Surrogate-model predictions

- P63/mmc Hf(0001) on P-3m1 Sb2Te(0001): estimated r²SCAN+rVV10 separation work 1.87 J/m2